Properties predicted by machine learning for known or invented materials:

With ML-r²SCAN, we obtain for Al24Fe9Si6Sn2Mo3 (Fmmm) a shear wave velocity of 4.26 km s⁻¹.